This document contains no calculations or measurements, only machine-learned estimates of what each named method would give. Some random noise has been added.

For the C-on-O substitution in the first coordination shell of Au substituting for Al in rhombohedral LaAlO3, the neutral complex binding energy expected from ML-predicted HSE06 is about 1.9 eV.
Applied to Mo(110) on Ti-ended PbTiO3(100) (tetragonal perovskite structure) with F at a coverage of 1 ML trapped beneath the film (remark: this method failed a lab check: a work of adhesion's change between two substrates), ML-predicted r2SCAN+rVV10 gives the relaxed interfacial work of separation as about 0.6 J/m2.
System: a defect pair in SiO2 (P3221) with F substituting for O next to an extra Pt atom between lattice sites; functional: ML-predicted HSE06; pair binding energy (energy of the isolated neutral defects minus that of the neutral pair): about 1.5 eV.
For reference, the ML-predicted r2SCAN relaxed work of separation (impurity left on the energetically preferred surface) for the Cr(110)/VC(110) (rock salt structure) boundary decorated with 1.2e15 N atoms per square centimetre (remark: not checked against measurements) is 3.1 J/m2.
System: a film of Ag(001) on rock salt-type TiC(001) with S at 1.11 monolayer coverage at the interface (remark: not checked against measurements); functional: ML-predicted r2SCAN; relaxed separation energy per unit area: about 0.63 J/m2.
The ML-predicted r2SCAN interfacial work of separation for Ni(001) on TiO2-ended cubic perovskite-type SrTiO3(001) with C at 13.2 atoms per nm² trapped beneath the film (remark: not checked against measurements) is about 0.5 J/m2.
For substitutional Ni and a single Cl atom replacing Si side by side in silicon, we find the ML-predicted HSE06 pair binding strength (energy by which the neutral pair lies below its separate neutral constituents) to be 2.1 eV.
